Surrogate-model predictions

[surrogate HSE06] α-Al2O3, nearest-neighbour configuration of Be substituting for Al and one P atom in place of a host Al atom: binding energy (positive if they attract) (Fermi level at the valence band's top) = -0.51 eV
[estimated HSE06] zinc-blende GaAs, As on Ga's site next to W on Ga's site: fixed-charge binding energy for As_Ga(0) + W_Ga(-1) → As_Ga–W_Ga(-1) = 0.4 eV
[ML-r2SCAN] TiN, Sn on the N site paired with a N vacancy, rock-salt: energy barrier for diffusion (excluding formation) = 4.03 eV
[estimated HSE06] CuAu-type InGaAs2, N_As-S_As pair, an ordered alloy: binding energy (positive if they attract) (between neutral defects) = 0.01 eV
[ML-HSE06] HfZrO4 in Pc, one Ta atom in place of a host Hf atom directly beside K at an interstitial site, an ordered alloy (remark: shallow levels aren't counted): -3/-4 ionization level above the VBM = 5.39 eV
[ML-predicted HSE06] alpha-quartz SiO2, Sb on Si's site next to Y on Si's site (remark: shallow levels aren't counted): 0/-2 charge-state transition energy above the VBM = 5.56 eV
[estimated HSE06] zinc-blende GaSb, Ta_Ga-Cr_i pair: binding energy associated with Ta_Ga(0) + Cr_i(0) → Ta_Ga–Cr_i(0) = 0.33 eV
[surrogate HSE06] bulk 2H-WSe2, extra H atom between lattice sites with the Sr_W substitutional defect as its nearest neighbour (remark: shallow levels aren't counted): charge transition level (-1/-2) below the conduction band minimum = 0.58 eV
[ML-estimated HSE06] quartz-type GeO2, one C atom in place of a host Ge atom adjacent to Hf on the Ge sublattice: binding energy of the complex formed via C_Ge(+1) + Hf_Ge(0) → C_Ge–Hf_Ge(+1) = 0.79 eV
[estimated HSE06] 4H-SiC, O interstitial adjacent to Al on the C sublattice (remark: shallow levels aren't counted): transition level above valence band (+2/+1) = 0.46 eV
[surrogate r2SCAN] Si in Fd-3m, B in interstitial configuration, q = 0, diamond-cubic: migration barrier = 0.69 eV
[ML-HSE06] w-AlN, complex of a single Co interstitial and the C_N substitutional defect at nearest-neighbour separation: binding energy when E_F lies at the valence band's top = 0.01 eV
[surrogate HSE06] bulk hexagonal BN, complex of Si in place of one N atom and a Sn_B substitution: neutral complex dissociation energy = 3.66 eV
[ML-HSE06] monoclinic ZrO2, nearest-neighbour pair of La on the Zr sublattice and P on the O sublattice: binding energy evaluated at the conduction band's bottom = -0.1 eV
[estimated HSE06] cubic GaP, W substituting for Ga as a nearest neighbour of Ta occupying one Ga site (remark: shallow levels aren't counted): transition level below conduction band (+3/+2) = 1.85 eV
[ML-predicted r2SCAN] HfO2 in P21/c, vacancy-assisted Y on Hf sites (with V_Hf) in the -5 charge state, monoclinic: migration barrier = 2.74 eV
[surrogate HSE06] β-Ga2O3, P occupying one O site and the Mg_Ga substitutional defect on neighbouring sites: pair binding energy for a Fermi level at the conduction band's bottom = -0.89 eV
[ML-predicted HSE06] wurtzite GaN, La on Ga's site next to Sn on Ga's site: binding energy (positive if they attract) (La_Ga(0) + Sn_Ga(+1) → La_Ga–Sn_Ga(+1)) = 0 eV
[ML-estimated HSE06] orthorhombic Si2N2O, Sc on the Si sublattice paired with the O vacancy at nearest-neighbour distance: binding energy of the -2 complex = 0.08 eV
[ML-predicted HSE06] bixbyite In2O3, single Li atom replacing In and Zn occupying one In site side by side: binding energy (positive if they attract) (Li_In(-2) + Zn_In(-1) → Li_In–Zn_In(-3)) = -0.7 eV
[ML-estimated r2SCAN] bixbyite Sc2O3, interstitial W atom, q = +6: kinetic barrier to long-range diffusion = 2.51 eV
[ML-estimated HSE06] wurtzite BeO, nearest-neighbor pair of a Li interstitial and B substituting for Be: pair binding energy at total charge -3 = 3.83 eV
[ML-HSE06] LaAlO3 in R-3c, Ta_int^0, rhombohedral: migration energy = 1.44 eV
[ML-estimated HSE06] zinc-blende SiGe, Cr on Ge's site next to a vacancy of Si, an ordered alloy (remark: shallow levels aren't counted): transition level above valence band (+1/0) = 0 eV